non-crystalline Te₀.₅₃Hf₀.₄₇O₂ by ML-DFT (r2SCAN) (remark: a learned potential made the glass) -> ε(0) 16.9